Q: What does ML-r²SCAN+rVV10 give for a molybdenum disilicide (110) contact to α-In2Se3 monolayer (tetrahedral indium down)?
A: The unrelaxed work of separation is 1.4 J/m².

Task: estimate the ML-r²SCAN+rVV10 result for monolayer PtSe2 on Pt3Sn(111).
Answer: unrelaxed work of separation 1.2 J/m²

Task: estimate the ML-r²SCAN+rVV10 result for monolayer ZrNCl on Ta2Se.
Answer: unrelaxed work of separation 0.3 J/m²

Task: estimate the ML-r²SCAN+rVV10 result for monolayer PdS2 on TiC(100).
Answer: unrelaxed work of separation 0.6 J/m²

Task: estimate the ML-r²SCAN+rVV10 result for monolayer Bi2Te3 on Ir(111).
Answer: unrelaxed work of separation 1.6 J/m²

Q: What does ML-r²SCAN+rVV10 give for a 1T-TaS2 contact to platinum disulfide monolayer?
A: The unrelaxed work of separation is 0.3 J/m².

Task: estimate the ML-r²SCAN+rVV10 result for a vanadium(110) contact to molybdenum diselenide monolayer.
Answer: unrelaxed work of separation 1.8 J/m²

Q: What does ML-r²SCAN+rVV10 give for a gold(110) contact to molybdenum ditelluride monolayer?
A: The unrelaxed work of separation is 0.9 J/m².

Task: estimate the ML-r²SCAN+rVV10 result for a niobium diselenide contact to tin selenide monolayer.
Answer: unrelaxed work of separation 0.4 J/m²

Task: estimate the ML-r²SCAN+rVV10 result for a graphite contact to molybdenum ditelluride monolayer.
Answer: unrelaxed work of separation 0.3 J/m²

Task: estimate the ML-r²SCAN+rVV10 result for monolayer WSe2 on Ru(0001).
Answer: unrelaxed work of separation 1.3 J/m²

Task: estimate the ML-r²SCAN+rVV10 result for a scandium(0001) contact to molybdenum ditelluride monolayer.
Answer: unrelaxed work of separation 1.6 J/m²